Within ML-r²SCAN, Li and Rh on each other's sites in Li2RhF6 in P42/mnm (charge: 0) is found to have an energy required to interchange two atoms on nearby lattice sites of 3.3 eV. The Fe–Al exchange defect in Ti$_5$Fe$_2$AlC$_5$ in P4/mmm (charge: 0) was studied in ML-r²SCAN, where its energy required to interchange two atoms on nearby lattice sites equals 1.4 eV. The Ca–Zr exchange defect in Ca$_2$HfZrS$_6$ in Pmmm (charge: 0) was studied in ML-r²SCAN, where its energy required to interchange two atoms on nearby lattice sites equals 1.2 eV. Within ML-r²SCAN, the Au–Th exchange defect in ThAuIn in F$\bar{4}$3m (charge: 0) is found to have an energy required to interchange two atoms on nearby lattice sites of 3.9 eV. The Co–Ge exchange defect in CoGe in C2/m (charge: 0) was studied in ML-r²SCAN, where its energy required to interchange two atoms on nearby lattice sites equals 2.0 eV. The Ti–Ru exchange defect in HfTi$_5$Ru$_4$ in P4/mmm (charge: 0) was studied in ML-r²SCAN, where its energy required to interchange two atoms on nearby lattice sites equals 1.3 eV. The Mg–Mn exchange defect in MgMn$_5$As in P4/mmm (charge: 0) was studied in ML-r²SCAN, where its energy required to interchange two atoms on nearby lattice sites equals 0.1 eV. The Al–Li exchange defect in LiAlRu in Pm$\bar{3}$m (charge: 0) was studied in ML-r²SCAN, where its energy required to interchange two atoms on nearby lattice sites equals 0.8 eV. The Ir–Ta exchange defect in Hf$_2$TaIrAu$_4$ in I4$_1$md (charge: 0) was studied in ML-r²SCAN, where its energy required to interchange two atoms on nearby lattice sites equals 1.3 eV. C and La on each other's sites in La6CBi2N in Fm-3m (charge: 0) was studied in ML-r²SCAN, where its energy required to interchange two atoms on nearby lattice sites equals 6.5 eV. Within ML-r²SCAN, the Mg–W exchange defect in Mg$_5$W$_2$N$_7$ in P$\bar{1}$ (charge: 0) is found to have an energy required to interchange two atoms on nearby lattice sites of 2.0 eV. Gd and Mg on each other's sites in Gd2MgO4 in C2/m (charge: 0) was studied in ML-r²SCAN, where its energy required to interchange two atoms on nearby lattice sites equals 1.2 eV. The Rh–Tc exchange defect in TcRh$_3$ in P6$_3$/mmc (charge: 0) was studied in ML-r²SCAN, where its energy required to interchange two atoms on nearby lattice sites equals 0.5 eV. Within ML-r²SCAN, the Ti–Al exchange defect in AlTi$_4$N$_5$ in R$\bar{3}$m (charge: 0) is found to have an energy required to interchange two atoms on nearby lattice sites of -0.3 eV. The Na–Bi exchange defect in Na$_3$BiO$_6$ in R$\bar{3}$ (charge: 0) was studied in ML-r²SCAN, where its energy required to interchange two atoms on nearby lattice sites equals 3.2 eV. The Au–Ag exchange defect in Ag$_2$AuGe$_2$Si$_3$P$_6$ in Cm (charge: 0) was studied in ML-r²SCAN, where its energy required to interchange two atoms on nearby lattice sites equals 0.1 eV.